disodium selenate (Na2SeO4) (space group Fddd), (1 0 1) facet
functional: ML-DFT-r2SCAN
surface formation energy: 0.4 J m-2

Fe6IrO12 (space group R-3), (10-11) surface, from the bulk band edges
functional: ML-DFT-r2SCAN
E_vac − E_VBM: 6.3 eV